Formula, Functional, Remark, Density [g cm⁻³]
non-crystalline W70Zr23B7, ML-r2SCAN, a learned potential made the glass, 14.57
66.7SiO2–21.2La2O3–12.1TiO2 glass (mol%), ML-r2SCAN+rVV10, a learned potential made the glass, 4.12
non-crystalline Hf50W50, ML-r2SCAN, a learned potential made the glass, 15.12
64SnO2–16.3Ga2O3–19.8HfO2 glass (mol%), ML-r2SCAN+rVV10, a learned potential made the glass, 6.80